Estimates, from a fitted model

Columns: ML-estimated energy gap [eV]; ML-estimated θ_D [K]
Ca4Eu8Pb5O21 is 2.84 308
SrGd2PtO5 is 3.01 346
MgSe0.75S0.25 is 4.50 386
Cd0.33Mg0.67Se is 3.18 222
K4SiS4 is 3.59 229
Sc0.98Cr0.02Cl3 (C2/m) is 4.31 238
SnNF is 2.63 415
TlCoCl6 is 2.29 156
Sr0.89Ca0.11TiO3 is 3.24 530
Ho2ZnO4 is 4.62 386
Se0.7S0.3 is 2.08 154
Yb0.8Lu0.2VO4 (I41/amd) is 3.72 420
Ho3FeO6 is 2.92 422
Sr2CaCu2(PO)2 is 1.41 332
KCdBr3 is 4.05 155
BeHgSn2As4 is 0.50 257